Machine-learning estimates for known or invented materials.

trigonal IrPt₂RbSe₆ (space group P-31m) by ML-r2SCAN and r2SCAN+rVV10 => static k value 11.6
orthorhombic Ag₂GeSeS₂ (space group Imm2), neutral Ag vacancy, Ag-rich by ML-r2SCAN+rVV10 => defect formation energy 0.47 eV
amorphous Ta67Al18Si15 oxide by ML-r2SCAN with HSE06's shift (remark: a learned potential made the glass; this method failed a lab check) => estimated Tauc gap energy ET 4.84 eV
monoclinic Ba₃Sb₂Se₇ (space group C2/c), (11-2) face by ML-r2SCAN+rVV10 => ionization potential 4.76 eV
trigonal AlLi₆Cl₉ (space group P-31m) by ML-r2SCAN+rVV10 => average electron effective mass 0.91 m_0
SrLaZnRuO6 (space group F-43m), (110) surface, from the bulk band edges by ML-HSE => ionization potential 6.70 eV
FeICl5 (space group C2/c) by ML-r2SCAN+U+rVV10 => mh* 2.13 m_0
amorphous zirconium-silicon-selenium (8 at.% Zr, 40 at.% Si and 52 at.% Se) by ML-r2SCAN+rVV10 (remark: a learned potential made the glass) => ΔEf -0.39 eV per atom
monoclinic ordered HfGe₀.₅Sn₀.₅ (space group P2₁/m) by ML-r²SCAN => ρ(300 K) 32.0 uOhm cm
1L BiOCl supported on TaC(100) by ML-r2SCAN+rVV10 with HSE06 band edges (remark: this method failed a lab check) => n-type Schottky barrier height -0.49 eV
OTcTe₄ in bilayer form by ML-r2SCAN+rVV10 (remark: this method failed a lab check) => work of separation W_sep 0.358 J/m²
BaCd4U3O14 (space group Cmce) by ML-r²SCAN => mh* 2.79 m_0
RbYTe2 (space group R-3m), Ge on Te's site by an ML model of the study of a defect (r2SCAN+rVV10, against HSE06's band edges, with one trapped carrier's self-interaction removed) (remark: further charges may be stable) => defect formation energy (DFE) with EF at the center of the band gap, under defect-favoring growth conditions 2.02 eV
monolayer WS2 on TiN(110) by ML-r2SCAN+rVV10 with HSE06 band edges (remark: this method failed a lab check) => n-type Schottky barrier height 0.32 eV
amorphous germanium-tellurium-selenium (20 at.% Ge, 72 at.% Te and 8 at.% Se) by ML-r2SCAN+D3 (remark: a learned potential made the glass) => formation energy E_f 0.05 eV per atom
Na2LiTaS2O6 (space group R3m), (11-20) surface by ML-r²SCAN => surface energy 0.58 J/m²